compound; theory; remark; estimated Tauc gap [eV]
a-Hf-Zr-Ti-O (cation ratio Hf:Zr:Ti = 57:39:4); ML-r2SCAN with HSE06's shift; "a learned potential made the glass; this method failed a lab check"; 4.78